formula & method & remark & result \\
\hline
phosphorene monolayer on a Bi(01$\bar{1}$2) electrode & ML-r2SCAN+rVV10 & - & unrelaxed work of adhesion 0.40 J m⁻² \\
glassy GeGaTiO$_x$ (Ge:Ga:Ti = 53:36:11) & ML-r2SCAN+rVV10 & a learned potential made the glass & formation energy -1.95 eV atom⁻¹ \\